Zr on Er's site in ErP5O14 [C2/c] (in the growth that favours it most) was studied in ML-r2SCAN with HSE06 band edges (remark: further charges may be stable), where its defect formation energy at mid-gap equals 0.87 eV. YGe on CdZnTe2(110) was studied in ML-r²SCAN, where its interface energy E_int equals -0.19 J m-2. Within ML-r²SCAN, the (001) surface plane of CaRhB [P2₁/c] is found to have a work function of 2.99 eV. Ca₂Au₃Zn₄In [P4̄m2] was studied in ML-r²SCAN, where its B_0 equals 74 GPa. Within ML-r2SCAN+rVV10, AgZn₂BSe₄ [I4̄2m] is found to have a B_0 of 74 GPa. Within ML-r²SCAN, the (001) surface plane of CaTi₆VGa₁₃Co₄ [P2/m] is found to have a work function of 3.34 eV. Within ML-r2SCAN+rVV10, the (101̄1) surface plane of K₄MgCl₆ [R3̄c] is found to have a specific surface energy of 0.34 J m-2. Within ML-r2SCAN+rVV10, the (0001) surface plane of Rb₂LiAlF₆ [R3̄m] is found to have a specific surface energy of 0.45 J m-2. MnRhPdNi [F4̄3m] was studied in ML-r²SCAN, where its E_form equals -0.18 eV per atom. Within ML-r²SCAN, PrRu₄Sb₁₂ [Im3̄] is found to have a shear modulus of elasticity of 57 GPa. InAs₀.₈₇₅Sb₀.₁₂₅/Al₀.₅₆₂₅Ga₀.₄₃₇₅Sb, (110) orientation, at the in-plane lattice constant of GaSb was studied in ML-HSE06+SOC (remark: this method failed a lab check), where its band offset VBM(InAs₀.₈₇₅Sb₀.₁₂₅) − VBM(Al₀.₅₆₂₅Ga₀.₄₃₇₅Sb) equals -0.24 eV. A neutral v_Ca center in CaPtTe [P6̄m2] (under calcium-rich conditions) was studied in ML-r²SCAN, where its E_f equals 3.20 eV. KGdSe₄ [P4/nbm] was studied in ML-r2SCAN+rVV10, where its shear modulus of elasticity equals 25.2 GPa. A Be_Cd center in MgCdTe₂ [P4̄m2] was studied in an ML model of the study of a defect (r2SCAN+rVV10, against HSE06's band edges, with one trapped carrier's self-interaction removed) (remark: further charges may be stable), where its formation energy of the defect with the Fermi level at mid-gap, under growth conditions that favour it equals 0.29 eV. the H-terminated diamond(001)/Nb₃Au interface was studied in ML-r²SCAN, where its interface energy E_int equals 2.12 J m-2. Within ML-r2SCAN+rVV10, Cs₂CoSiS₄ [Cmcm] is found to have a m_h* of 7.5 m0.